Estimates for ideal, clean interfaces

[ML-predicted r²SCAN+rVV10] InP (110)/CuRhO2 (01-12) interface: interfacial work of separation = 1.6 J m-2
[ML-predicted r²SCAN+rVV10] Ti (10-11)/ZnIn2Se4 (100) interface (remark: this method failed a lab check: work of separation): interfacial work of separation = 2.4 J m-2
[ML-predicted r²SCAN+rVV10] Rh(111) on HfSi(111) (FeB structure) (remark: this method has passed no lab check, and failed one on pairs that react): interfacial work of separation = 4.7 J m-2
[ML-predicted r²SCAN+rVV10] Pnnm FeSe2(010) on F-43m SiC(100): interfacial work of separation = 2.5 J m-2
[ML-predicted r²SCAN+rVV10] YMg (100)/HgF2 (110) interface (remark: this method failed a lab check: work of separation): interfacial work of separation = 7 J m-2
[ML-predicted r²SCAN+rVV10] NaYS2 (10-14)/Ba2MgWO6 (110) interface: interfacial work of separation = 1 J m-2
[ML-predicted r²SCAN+rVV10] ZrRu (110)/UO3 (110) interface (remark: this method failed a lab check: work of separation): interfacial work of separation = 3 J m-2
[ML-predicted r²SCAN+rVV10] LaZn5 (0001)/SrSi6N8 (010) interface (remark: this method failed a lab check: work of separation): interfacial work of separation = 1.9 J m-2
[ML-predicted r²SCAN+rVV10] Nb21S8 (100)/PtSe2 (0001) interface: interfacial work of separation = 1.7 J m-2
[ML-predicted r²SCAN+rVV10] TaB2 (10-11)/FeAl6 (100) interface: interfacial work of separation = 2.4 J m-2
[ML-predicted r²SCAN+rVV10] Pnma GeS(100) on R-3m KLaO2(0001): interfacial work of separation = 0.2 J m-2
[ML-predicted r²SCAN+rVV10] SiO2 (001) [P41212]/BaSnF6 (01-12) interface: interfacial work of separation = 2.2 J m-2